ML-DFT (r2SCAN) predicts that amorphous As81Y19 oxynitride with 12% N (remark: a learned potential made the glass) has an estimated electronic gap counting tail states of 2.96 eV.
ML-r2SCAN with HSE06 band edges gives ScSi in contact with H-terminated diamond(111) (remark: this method failed a lab check) an n-type SBH of 4.34 eV.
ML-DFT (r2SCAN) gives CaGe<sub>2</sub>Tc<sub>4</sub> (P4<sub>2</sub>/mnm) a rigidity modulus of 67 GPa.
ML-HSE06+D3 predicts that HfMnPt<sub>6</sub>Si<sub>2</sub> (R3) has an estimated band gap E<sub>g</sub> of 0.00 eV.
ML-r2SCAN+rVV10 predicts that a-Al<sub>40.5</sub>Lu<sub>5</sub>O<sub>27.3</sub>N<sub>27.3</sub> (remark: a learned potential made the glass) has an E<sub>form</sub> of -2.29 eV atom⁻¹.
ML-r2SCAN with HSE06 band edges predicts that zinc-site gallium in OZn (P6<sub>3</sub>mc) (remark: further charges may be stable) has a charge-state transition level (0/1+) referenced to the VBM of 2.46 eV.
ML-HSE06 + SOC gives AlAs0.3125P0.6875/Zn0.75Mg0.25Se on GaAs(110) (remark: this method failed a lab check) an E<sub>c</sub>(second layer) - E<sub>c</sub>(first layer) of 0.08 eV.
ML-DFT (r2SCAN) gives a (11-1)-oriented Fe<sub>7</sub>Mg surface (C2/m) a vacuum work function of 3.73 eV.